Learned estimates of DFT results for materials that may not exist (not calculations)

With ML-r2SCAN meta-GGA, we obtain for Ga<sub>3</sub>ZnPd<sub>4</sub>La<sub>2</sub> (P-4m2) an ω<sub>p</sub> of 4.24 eV.

With ML-r²SCAN, from the Fermi surface, we obtain for Zr<sub>2</sub>CuO<sub>4</sub> (Fd-3m) a mean plasma frequency of 2.44 eV.